This document contains no calculations or measurements, only machine-learned estimates of what each named method would give. Some random noise has been added.

If you need the relaxed interfacial work of separation for Bi(0001) on OsB2(110) (ruthenium diboride type) with 9.0 atoms of H per square nanometre where the two meet (remark: not checked against measurements), surrogate r²SCAN gives about 0.22 J/m^2.
As for the Pt_i defect located at the Si(111)/Ag3Sb boundary (remark: an idealized interface), the dopant segregation energy (positive if the dopant prefers the semiconductor interior to every interface site) with surrogate r²SCAN comes out at -1.0 eV.
As for the Rh(111)-on-La2SiO5(100) (X1 oxyorthosilicate type) interface carrying 9.5e14 atoms/cm² of B (remark: this method failed a lab check: a work of adhesion's change between two substrates), the relaxed adhesion energy (work per area to split the interface, minimized over which surface keeps the impurity) with surrogate r²SCAN+rVV10 comes out at 2.01 J/m^2.
According to surrogate HSE, the sequential binding energy (energy with which the preformed neutral cluster holds one further neutral interstitial) for the complex formed when an extra Hf atom between lattice sites joins a cluster of four P substituted next to a vacancy in diamond cubic Si (Fd-3m) equals 2.06 eV.
In this work, the binding energy of the complex (isolated defects minus complex) for neutral pair from neutral constituents for a Re–Ba defect pair (Re_{Si}–Ba_{Si}) in silicon-I at the surrogate HSE level is 2.6 eV.
Within surrogate HSE, the binding energy (positive if they attract) (between neutral defects) for the Ag_Ge–Ba_Si complex in zinc-blende Si0.5Ge0.5 (compositionally ordered alloy) comes to 2.1 eV.
Within the surrogate r²SCAN approximation, the interfacial dopant segregation energy for interstitial Nb at the buried interface of Zn-covered SiGe(110) (remark: an idealized interface) takes the value about -2.22 eV.
Going by surrogate r²SCAN, the interface segregation energy (lowest-energy interface site minus semiconductor bulk site) for the Te-on-Si substitution at the Si(100) face beneath a layer of HfIr3 (relaxed from COD 1522740) (remark: an idealized interface) should be -0.8 eV.
With surrogate HSE, the binding energy (positive if they attract) (between neutral defects) for the Te–vacancy complex (Te_As–V_B) in cubic boron arsenide (F-43m) is about 2.3 eV.
If you need the binding energy (positive if they attract) (between neutral defects) for the complex formed by oxygen in an interstitial position and a sulfur-on-silicon substitution in zinc blende SiGe (atomically ordered alloy), surrogate HSE gives 0.9 eV.
